Machine-learning estimates, not calculations

compound	symmetry	case	theory	remark	result
4H-CSi	-	(H<sub>i</sub> + Be<sub>C</sub>) complex	surrogate DFT-HSE06	-	binding energy of the complex (positive if bound) for E<sub>F</sub> at the CBM -0.02 eV
monoclinic O<sub>2</sub>Zr	-	(In<sub>Zr</sub> + C<sub>O</sub>) complex	ML-DFT-HSE06	-	binding energy of the complex (positive if bound) for (C<sub>O</sub>-In<sub>Zr</sub>)[3+] formed from C<sub>O</sub>[4+] + In<sub>Zr</sub>[-] 1.57 eV
baddeleyite-type HfO<sub>2</sub>	-	(Li<sub>i</sub> + Si<sub>Hf</sub>) complex	ML-predicted DFT-HSE06	-	binding energy of the complex (positive if bound) for (Si<sub>Hf</sub>-Li<sub>i</sub>)[0] formed from Si<sub>Hf</sub>[-] + Li<sub>i</sub>[+] 1.08 eV
alpha-quartz SiO2	P3221	C on O's site next to O on Si's site	estimated DFT-HSE06	-	binding energy of the complex (positive if bound) for (C<sub>O</sub>-O<sub>Si</sub>)[0] formed from C<sub>O</sub>[0] + O<sub>Si</sub>[0] 4.8 eV
α-Al<sub>2</sub>O<sub>3</sub>	-	(I<sub>O</sub> + Be<sub>Al</sub>) complex	ML-estimated DFT-HSE06	shallow levels aren't counted	transition level ε(2+/4+) measured from the VBM 0.42 eV
Si	-	(Cu<sub>i</sub> + Bi<sub>Si</sub>) complex	ML-predicted DFT-HSE06	shallow levels aren't counted	transition level ε(+/2+) measured from the VBM 0.62 eV
wurtzite BeO	P6<sub>3</sub>mc	(Fe<sub>i</sub> + K<sub>Be</sub>) complex	ML-predicted DFT-HSE06	-	binding energy of the complex (positive if bound) for (K<sub>Be</sub>-Fe<sub>i</sub>)[0] formed from K<sub>Be</sub>[-] + Fe<sub>i</sub>[+] 1.3 eV
rutile O<sub>2</sub>Sn	P4<sub>2</sub>/mnm	As<sub>i</sub> diffusion, +1 charge state	surrogate DFT-r2SCAN	-	migration barrier 0.61 eV
AlN	-	migration of the Ta<sub>Al</sub>–V<sub>Al</sub> pair, -1 charge state	ML-estimated DFT-r2SCAN	-	migration barrier 2.86 eV
bixbyite In<sub>2</sub>O<sub>3</sub>	Ia-3	(S<sub>O</sub> + Mo<sub>In</sub>) complex	ML-estimated DFT-HSE06	shallow levels aren't counted	transition level ε(3+/5+) measured from the VBM 0.69 eV
cubic diamond (C)	-	(Cu<sub>i</sub> + C<sub>i</sub>) complex	ML-predicted DFT-HSE06	shallow levels aren't counted	transition level ε(0/+) measured from the VBM 1.87 eV
InP	-	(N<sub>i</sub> + S<sub>P</sub>) complex	surrogate DFT-HSE06	-	binding energy of the complex (positive if bound) for (S<sub>P</sub>-N<sub>i</sub>)[2+] formed from S<sub>P</sub>[+] + N<sub>i</sub>[+] -0.41 eV
beta-Ga<sub>2</sub>O<sub>3</sub>	-	(O<sub>i</sub> + S<sub>O</sub>) complex	ML-DFT-HSE06	-	binding energy of the complex (positive if bound) for neutral defects 0.58 eV